Estimates, from a fitted model

ML-estimated lattice part of the thermal conductivity [W m⁻¹ K⁻¹]:
YbCd2Bi2, 1.6
Ca0.19Eu0.76Zr4Sb12 [Im-3, #204], 1.3
HfN0.24S0.96, 6.5
Ca5In2P6, 2.3
Sn2TeRu, 2.4
BaAl2P2, 5.6
InP0.84Sb0.16, 18
IrBiGe, 3.9